Estimates for ideal, clean interfaces

Formula; Functional; Remark; W_sep [J m-2]
C2/m NbTe₂(101̄)/Fd3̄m MgSc₂S₄(100); surrogate r2SCAN+rVV10; this method failed a lab check: work of separation; 0.38
P6₃/mmc Ti₂AlC(0001)/F4̄3m InP(111)B; surrogate r2SCAN+rVV10; this method failed a lab check: work of separation; 3.78
Pm3̄m LaZn(110)/Fm3̄m InTe(100); surrogate r2SCAN+rVV10; -; 1.49
I4/mcm Hf₂Si(211)/I4/mmm In(001); surrogate r2SCAN+rVV10; -; 2.15
Pm3̄m Pd₃Sn(100)/Pm3̄m CsAu(100); surrogate r2SCAN+rVV10; this method failed a lab check: work of separation; 1.47
Fd-3m Bi2Ru2O7(111) on Fm-3m SrF2(111); surrogate r2SCAN+rVV10; this method failed a lab check: work of separation; 0.63
P6₃/mmc Ti₂GaN(0001)/Pnma ZrPtGe(001); surrogate r2SCAN+rVV10; -; 4.65
P4₂/mnm MoO₂(101)/Cm ScAl₃N₄(010) [wurtzite (11-20)]; surrogate r2SCAN+rVV10; this method failed a lab check: work of separation; 3.1
Pn3̄m SiC₂N₄(100)/Pm3̄m Ca₃BiN(100); surrogate r2SCAN+rVV10; -; 1.02
Pm3̄m LaCd(111)/P6₃/mmc Ti₂GaN(0001); surrogate r2SCAN+rVV10; -; 2.72
Ag(111)/YTaO₄(1̄11) (M′-fergusonite structure); surrogate r2SCAN+rVV10; this method failed a lab check: a work of adhesion's change between two substrates; 0.6
P-6m2 WC(10-10) on Fm-3m Rh2P(111); surrogate r2SCAN+rVV10; -; 3.85
Tl(0001)/YF₃(001) (β-YF3 structure); surrogate r2SCAN+rVV10; this method failed a lab check: a work of adhesion's change between two substrates; 0.42
Pt(001)/TiC(110) (rock salt structure); surrogate r2SCAN+rVV10; this method has passed no lab check, and failed one on pairs that react; 4.94
Fm3̄m KCl(100)/F4̄3m ScPtSb(110); surrogate r2SCAN+rVV10; -; 0.52
Pbcn FeAl₃Si₂(110)/I4̄ Ni₃P(101); surrogate r2SCAN+rVV10; -; 3.53
Pm-3m BaMoO3(100) on P42/mnm CrO2(100); surrogate r2SCAN+rVV10; -; 2
P4/nmm ZrSiSe(001)/Pm3̄m MgPd(110); surrogate r2SCAN+rVV10; -; 0.99
P6̄m2 NbN(101̄0)/Pnma FeB(110); surrogate r2SCAN+rVV10; -; 2.64
P2₁3 PdGa(100)/R3̄m ScAlCO(011̄2); surrogate r2SCAN+rVV10; this method failed a lab check: work of separation; 1.2
Fm3̄m Ir₂P(111)/R3m GeTe(112̄0); surrogate r2SCAN+rVV10; this method failed a lab check: work of separation; 1.99
Cmc2₁ K₂S₃(110)/Immm LiC(101); surrogate r2SCAN+rVV10; -; 0.3
P6₃/mcm Zr₅Si₃(0001)/Fm3̄m PbF₂(111); surrogate r2SCAN+rVV10; this method failed a lab check: work of separation; 1.82
C2/m TaAs₂(201̄)/Pnma Sr₂Sn(001); surrogate r2SCAN+rVV10; this method failed a lab check: work of separation; 1.59
CuPd(110)/Co-terminated CoSi(111) (FeSi structure); surrogate r2SCAN+rVV10; this method has passed no lab check, and failed one on pairs that react; 3.4
P4₂/mnm MgTa₂O₆(100)/Fm3̄m NaBr(100); surrogate r2SCAN+rVV10; -; 0.33
Cmc21 Ag5SbS4(110) on P21/c Ba2Bi2O5(10-1); surrogate r2SCAN+rVV10; -; 0.58
Pm3̄m NbO(100)/F4̄3m GaP(110); surrogate r2SCAN+rVV10; this method failed a lab check: work of separation; 2.08
Fm3̄m MgO(100)/Pm3̄m KMgF₃(100); surrogate r2SCAN+rVV10; -; 0.58
C2/m SrBi₂O₄(100)/I4̄2m Cu₂CdSiTe₄(110); surrogate r2SCAN+rVV10; -; 0.42
Ba(110)/SiC(110) (zinc blende structure); surrogate r2SCAN+rVV10; this method failed its lab check; 2.03
C2/m Nb₆C₅(021)/Pm3̄m CoGa(110); surrogate r2SCAN+rVV10; -; 2.81